{"formula": "In2SbP", "sg": "I-42d", "case": "Au on Sb's site", "xc": "ML-r2SCAN with HSE06 band edges", "remark": "further charges may be stable", "(1+/0) charge transition level above the VBM [eV]": 0.13}
{"formula": "P6/mmm LaGa₂ (101̄2) deposited on Fd3̄m ZnGa₂O₄ (100)", "xc": "ML-r2SCAN+rVV10 with HSE06 band edges", "remark": "this method failed a lab check", "Schottky barrier height for electrons [eV]": 0.51}
{"formula": "R-3c LaCuO3(01-12) on Pnma MoO3(100)", "xc": "ML-r2SCAN+rVV10 with HSE06 band edges", "remark": "this method failed a lab check", "Schottky barrier height for electrons [eV]": 0.34}
{"formula": "HgTe/Hg0.5Zn0.25Mg0.25Te on CdSe0.1875Te0.8125(001)", "xc": "ML-HSE06+SOC", "remark": "this method failed a lab check", "band offset CBM(Hg₀.₅Zn₀.₂₅Mg₀.₂₅Te) − CBM(HgTe) [eV]": 0.64}
{"formula": "Al3Bi6Mo2H3O21", "sg": "P-1", "case": "(1-10) surface, from the bulk band edges", "xc": "ML-HSE06 hybrid DFT", "ionization energy [eV]": 7.01}
{"formula": "Li3Rh2PuS6", "sg": "C2/m", "xc": "ML-r2SCAN meta-GGA", "hole effective mass [m_0]": 6.0}
{"formula": "amorphous SiO2/HfO2 with an oxide layer of 50% Na and 50% Tm", "xc": "ML-r2SCAN meta-GGA", "remark": "a learned potential made the glass; this method failed a lab check; the HfO2 is largely crystalline", "Vth change [V]": -1.033}
{"formula": "AgCuCdSiTe₄", "sg": "I4̄", "case": "substitutional Ni on the Cu site (NiCu), optimal growth conditions for forming the defect", "xc": "ML-r2SCAN+rVV10 with HSE06 band edges", "remark": "further charges may be stable", "midgap formation energy [eV]": 1.01}
{"formula": "iridium diphosphide", "sg": "P2₁/c", "case": "substitutional O on the P site (OP)", "xc": "ML-DD-RSH-CAM", "remark": "further charges may be stable", "acceptor ionization energy (0/1-) [eV]": 0.97}
{"formula": "HgZn₃Te₄", "sg": "Cm", "case": "Te on the Hg site (TeHg)", "xc": "ML-DD-RSH-CAM", "remark": "further charges may be stable", "(1+/0) charge transition level above the VBM [eV]": 0.43}
{"formula": "Fe₅Cu₃(1 0 2) surface", "sg": "I4/mcm", "xc": "ML-r2SCAN meta-GGA", "WF [eV]": 4.45}
{"formula": "AgV₄O₁₀F(1 0 0) surface", "sg": "Cmc2₁", "xc": "ML-r2SCAN meta-GGA", "ionization energy [eV]": 7.25}